Learned estimates of DFT results for real and hypothetical materials (not calculations)

HfNbCo<sub>2</sub>Sb<sub>2</sub> [#6]; ML-r2SCAN shifted to the HSE06 gap; η<sub>max</sub> of an ideal 0.5 μm thick solar cell (direct transitions only) 18.4 %
Be3H26C26I6N8 [P-1]; ML-r2SCAN+rVV10 shifted to the HSE06 gap; η<sub>max</sub> of an ideal 0.5 μm thick solar cell (direct transitions only) 9.1 %
Ca<sub>2</sub>YPbO<sub>6</sub> [#2]; ML-r2SCAN shifted to the HSE06 gap; η<sub>max</sub> of an ideal 0.5 μm thick solar cell (direct transitions only) 18.5 %
Tl<sub>2</sub>SiO<sub>2</sub>S [#12]; ML-r2SCAN+rVV10 shifted to the HSE06 gap; η<sub>max</sub> of an ideal 0.5 μm thick solar cell (direct transitions only) 3.5 %
SnGe2N2 [Cmc21]; ML-r2SCAN shifted to the HSE06 gap; η<sub>max</sub> of an ideal 0.5 μm thick solar cell (direct transitions only) 16.1 %
FrK<sub>3</sub>RbAg<sub>4</sub>P<sub>3</sub> [#11]; ML-r2SCAN+rVV10 shifted to the HSE06 gap; η<sub>max</sub> of an ideal 0.5 μm thick solar cell (direct transitions only) 25.0 %
MnCd<sub>2</sub>Br<sub>6</sub> [#12]; ML-r2SCAN+U+rVV10 shifted to the HSE06 gap; η<sub>max</sub> of an ideal 0.5 μm thick solar cell (direct transitions only) 0.0 %
Hg<sub>4</sub>SeS<sub>3</sub>O<sub>12</sub>F<sub>4</sub> [#1]; ML-r2SCAN+U shifted to the HSE06 gap; η<sub>max</sub> of an ideal 0.5 μm thick solar cell (direct transitions only) 0.0 %
NaLaTa<sub>4</sub>O<sub>12</sub> [#139]; ML-r2SCAN shifted to the HSE06 gap; η<sub>max</sub> of an ideal 0.5 μm thick solar cell (direct transitions only) 0.0 %
Bi<sub>4</sub>SeS<sub>5</sub> [#12]; ML-r2SCAN+rVV10 shifted to the HSE06 gap; η<sub>max</sub> of an ideal 0.5 μm thick solar cell (direct transitions only) 23.4 %
Ca<sub>5</sub>FeC<sub>5</sub> [#57]; ML-r2SCAN shifted to the HSE06 gap; η<sub>max</sub> of an ideal 0.5 μm thick solar cell (direct transitions only) 25.4 %
Bi<sub>3</sub>LaO<sub>6</sub> [#62]; ML-r2SCAN shifted to the HSE06 gap; η<sub>max</sub> of an ideal 0.5 μm thick solar cell (direct transitions only) 2.4 %
Li<sub>3</sub>Ho<sub>2</sub>H<sub>2</sub>IBr<sub>6</sub> [#194]; ML-r2SCAN+rVV10 shifted to the HSE06 gap; η<sub>max</sub> of an ideal 0.5 μm thick solar cell (direct transitions only) 0.0 %
RhVO<sub>4</sub> [#20]; ML-r2SCAN+U shifted to the HSE06 gap; η<sub>max</sub> of an ideal 0.5 μm thick solar cell (direct transitions only) 14.6 %
CaMn<sub>4</sub>O<sub>8</sub> [#12]; ML-r2SCAN+U shifted to the HSE06 gap; η<sub>max</sub> of an ideal 0.5 μm thick solar cell (direct transitions only) 3.3 %
Fr3RbHg3Rh3AuCl20 [P312]; ML-r2SCAN+rVV10 shifted to the HSE06 gap; η<sub>max</sub> of an ideal 0.5 μm thick solar cell (direct transitions only) 4.6 %
Na<sub>3</sub>Mg<sub>2</sub>NpO<sub>6</sub> [#12]; ML-r2SCAN shifted to the HSE06 gap; η<sub>max</sub> of an ideal 0.5 μm thick solar cell (direct transitions only) 1.4 %
BaSmSe3 [C2/m]; ML-r2SCAN+rVV10 shifted to the HSE06 gap; η<sub>max</sub> of an ideal 0.5 μm thick solar cell (direct transitions only) 11.8 %
SrPb<sub>2</sub>Se<sub>3</sub> [#71]; ML-r2SCAN+rVV10 shifted to the HSE06 gap; η<sub>max</sub> of an ideal 0.5 μm thick solar cell (direct transitions only) 23.0 %
SrP<sub>2</sub>Se<sub>6</sub> [#15]; ML-r2SCAN shifted to the HSE06 gap; η<sub>max</sub> of an ideal 0.5 μm thick solar cell (direct transitions only) 14.2 %
NdCrGa<sub>2</sub>O<sub>6</sub> [#29]; ML-r2SCAN+U shifted to the HSE06 gap; η<sub>max</sub> of an ideal 0.5 μm thick solar cell (direct transitions only) 0.0 %
SrCa<sub>3</sub>Mg<sub>4</sub>Si<sub>8</sub>O<sub>24</sub> [#3]; ML-r2SCAN shifted to the HSE06 gap; η<sub>max</sub> of an ideal 0.5 μm thick solar cell (direct transitions only) 0.0 %
C<sub>20</sub>H<sub>20</sub>Cl<sub>4</sub>CdB<sub>14</sub> [#2]; ML-r2SCAN+rVV10 shifted to the HSE06 gap; η<sub>max</sub> of an ideal 0.5 μm thick solar cell (direct transitions only) 0.4 %
Li<sub>2</sub>Se<sub>2</sub>O<sub>7</sub> [#15]; ML-r2SCAN shifted to the HSE06 gap; η<sub>max</sub> of an ideal 0.5 μm thick solar cell (direct transitions only) 0.0 %
Ti<sub>3</sub>Sn<sub>5</sub>S<sub>12</sub> [#6]; ML-r2SCAN+rVV10 shifted to the HSE06 gap; η<sub>max</sub> of an ideal 0.5 μm thick solar cell (direct transitions only) 21.5 %
CrTi<sub>3</sub>(PO<sub>4</sub>)<sub>6</sub> [#146]; ML-r2SCAN shifted to the HSE06 gap; η<sub>max</sub> of an ideal 0.5 μm thick solar cell (direct transitions only) 25.7 %
Si<sub>36</sub>H<sub>30</sub>Cl<sub>2</sub>MnO<sub>2</sub>P<sub>2</sub> [#1]; ML-r2SCAN+rVV10 shifted to the HSE06 gap; η<sub>max</sub> of an ideal 0.5 μm thick solar cell (direct transitions only) 14.2 %
Ni<sub>4</sub>H<sub>4</sub>N<sub>4</sub>O<sub>8</sub> [#2]; ML-r2SCAN+rVV10 shifted to the HSE06 gap; η<sub>max</sub> of an ideal 0.5 μm thick solar cell (direct transitions only) 0.5 %
V<sub>2</sub>MgSeO<sub>6</sub> [#225]; ML-r2SCAN shifted to the HSE06 gap; η<sub>max</sub> of an ideal 0.5 μm thick solar cell (direct transitions only) 11.0 %
CsRb2WCl7 [P21]; ML-r2SCAN+U+rVV10 shifted to the HSE06 gap; η<sub>max</sub> of an ideal 0.5 μm thick solar cell (direct transitions only) 10.0 %
LaEr3Sc4Ni8O20 [P212121]; ML-r2SCAN shifted to the HSE06 gap; η<sub>max</sub> of an ideal 0.5 μm thick solar cell (direct transitions only) 0.0 %
PmTaBr8 [P-1]; ML-r2SCAN shifted to the HSE06 gap; η<sub>max</sub> of an ideal 0.5 μm thick solar cell (direct transitions only) 7.1 %